Surrogate-model predictions for real and hypothetical materials (not first-principles results):

With ML-r2SCAN+rVV10 with HSE06 band edges, we obtain for I4/mmm Sr4As2O(001) on Pm-3m KHgF3(100) a valence offset (film less substrate) of 2.12 eV.